Estimated by a model fitted to DFT

[surrogate HSE06] wurtzite BeO, Na interstitial and the Na_i defect side by side: binding energy (attraction positive) for Na_i(+1) + Na_i(+1) → Na_i–Na_i(+2) = -0.71 eV
[ML-HSE06] zinc-blende GaP, 1NN complex of C substituting for P with C on the P sublattice: reaction energy gain for C_P(-1) + C_P(-1) → C_P–C_P(-2) = -0.4 eV
[estimated HSE06] monoclinic HfO2, As occupying one O site as a nearest neighbour of the Li_Hf substitutional defect: reaction energy gain for As_O(+5) + Li_Hf(+1) → As_O–Li_Hf(+6) = 5.63 eV
[ML-HSE06] 4H-SiC (P63mc), B_C-Cr_i pair: binding energy with the Fermi level at mid-gap = 1.4 eV
[ML-HSE06] C (Fd-3m), substitutional sulfur on the carbon sublattice paired with substitutional zirconium on the carbon sublattice: defect-pair binding energy for S_C(-1) + Zr_C(0) + e⁻ → S_C–Zr_C(-2) = 1.62 eV
[surrogate HSE06] α-quartz SiO2 (P3221), B on Si's site next to Ca on Si's site: binding energy (positive if they attract) (B_Si(-1) + Ca_Si(-2) → B_Si–Ca_Si(-3)) = -1.44 eV
[ML-predicted HSE06] cubic In2O3, arsenic substituting for oxygen paired with an iron atom occupying an indium site: energy lowering upon pairing, As_O(+2) + Fe_In(0) → As_O–Fe_In(+2) = 1.86 eV
[ML-predicted HSE06] theta-Al2O3, extra, interstitial beryllium atom beside a bromine atom occupying an oxygen site: Fermi-level-dependent binding energy at mid-gap = -0.89 eV
[estimated HSE06] silicon, interstitial Ni next to interstitial Si: pair binding energy for a Fermi level at the valence band's top = 0.45 eV
[ML-estimated HSE06] bulk 2H-WS2, Lu atom occupying a W site paired with Zn at a W site: equilibrium binding energy at the valence band's top = 0.68 eV
[ML-estimated HSE06] β-Ga2O3, Ba_Ga-Mg_Ga complex: binding energy for all-neutral constituents = 0.96 eV
[surrogate HSE06] wurtzite ZnO, Sr-on-Zn substitution and substitutional Mg on the Zn site side by side: binding energy of the 0 complex = -0.01 eV
[estimated HSE06] wurtzite GaN (P63mc), complex of a single Cd atom replacing Ga and the Zn_Ga substitutional defect at nearest-neighbour separation: binding energy (positive if they attract) (Cd_Ga(0) + Zn_Ga(-1) → Cd_Ga–Zn_Ga(-1)) = 0.26 eV
[ML-estimated hybrid DFT (HSE06)] GaAs, Ga vacancy neighboring an interstitial vanadium atom: pairing energy for V_Ga (q = -1) + vanadium_i (q = +1) ⇌ (V_Ga–vanadium_i) (q = 0) (energy released on pairing) = 2.21 eV
[ML-estimated HSE06] bulk hexagonal BN, Nb-on-B substitution adjacent to an interstitial C atom: binding energy of the +1 complex = 2.35 eV
[estimated HSE06] rutile GeO2 (P42/mnm), Cr_i interstitial beside Be in place of one Ge atom: pair binding energy at total charge 0 = 2.97 eV
[surrogate HSE06] β-Si3N4 (P63/m), complex of lanthanum on the silicon site and yttrium on the silicon site: energy lowering upon pairing, La_Si(-1) + Y_Si(-1) → La_Si–Y_Si(-2) = -0.34 eV
[ML-HSE06] zinc-blende ZnS (F-43m), P on Zn's site next to interstitial C: Fermi-level-dependent binding energy at the valence band's top = -0.43 eV
[surrogate HSE06] cubic Y2O3 (Ia-3), Mn_Y-Sr_Y pair: binding energy (positive if they attract) (Mn_Y(+1) + Sr_Y(-1) → Mn_Y–Sr_Y(0)) = 0.56 eV
[ML-predicted HSE06] hexagonal La2O3 (P-3m1), Cl on O's site next to N on O's site: binding energy with the Fermi level at mid-gap = 0.22 eV
[surrogate HSE06] antiferrodistortive SrTiO3, Ge_Ti-Mg_Ti complex: binding energy (positive if they attract) (Ge_Ti(0) + Mg_Ti(-2) → Ge_Ti–Mg_Ti(-2)) = -0.07 eV
[ML-estimated HSE06] litharge-type SnO, extra C atom between lattice sites in the first coordination shell of the Be_i defect: charge-neutral pair binding energy = 0.86 eV
[ML-estimated HSE06] zinc-blende InP (F-43m), one Ga atom in place of a host In atom immediately neighbouring the Na-on-In substitution: binding energy for Ga_In(0) + Na_In(-1) → Ga_In–Na_In(-1) = 0.13 eV
[surrogate HSE06] w-AlN, substitutional Fe on the Al sublattice beside C in place of one N atom: fixed-charge binding energy (q = +1) = 0.87 eV